# Learned estimates of DFT results for known or invented materials (not first-principles results)

Within ML-r²SCAN shifted to the HSE06 gap, Rb2LiGe2F7 [I4/mmm] is found to have an Abbe no. of 18.